Estimates from a network trained on simulations for materials that may not exist

| Formula | Symmetry | Method | Interband imaginary permittivity ε″ at 2 eV |
|---|---|---|---|
| intermetallic Au<sub>3</sub>Ir<sub>2</sub>PtIn<sub>3</sub> | P-62m | ML-DFT-r2SCAN | 16 |